Learned estimates of DFT results for materials that may not exist (not first-principles results)

SiSnO₃ (space group R-3, rhombohedral)
functional: ML-HSE06, on the structure from r2SCAN
electronic permittivity in HSE06: 3.8

In₂AsSe₄S₅ (space group P3, trigonal)
functional: ML-DFT (r2SCAN)
electronic permittivity by r2SCAN: 6.3

K3FeO3 (space group I4/mmm)
functional: ML-hybrid DFT (HSE06)
electronic permittivity: 2.9

Sr₃Te₂O₉ (space group P6₃/mmc, hexagonal)
functional: ML-DFT (r2SCAN)
electronic permittivity by r2SCAN: 3.4